Machine-learning estimates, not calculations

When the cubic BaZrO3(110)/cubic PbS(110) interface is calculated with ML-predicted r²SCAN+rVV10, the work of separation is 1.02 J/m².

We ran ML-predicted r²SCAN+rVV10 on the tetragonal SrWO4(112)/orthorhombic BaCl2(001) interface and found that its work of separation is 0.76 J/m².

When the tetragonal ZrSiS(001)/tetragonal ZrO2(100) interface is calculated with ML-predicted r²SCAN+rVV10 (remark: this method failed a lab check: work of separation), the work of separation is 0.8 J/m².

When the hexagonal WC(11-20)/orthorhombic Ta3S2(010) interface is calculated with ML-predicted r²SCAN+rVV10, the work of separation is 1.53 J/m².

When Na(110) on Ni2Si(210) (Co2Si structure) is calculated with ML-predicted r²SCAN+rVV10 (remark: this method has passed no lab check, and failed one on pairs that react), the work of separation is 1.54 J/m².

We ran ML-predicted r²SCAN+rVV10 on the tetragonal Ga2AsP(112) [zincblende (110)]/tetragonal HfSiO4(101) interface and found that its work of separation is 0.64 J/m².

We ran ML-predicted r²SCAN+rVV10 on the orthorhombic Cu3Al(100)/cubic Ni(110) interface and found that its work of separation is 3.65 J/m².

When the hexagonal TaS2(0001)/tetragonal TiGa3(001) interface is calculated with ML-predicted r²SCAN+rVV10, the work of separation is 1.85 J/m².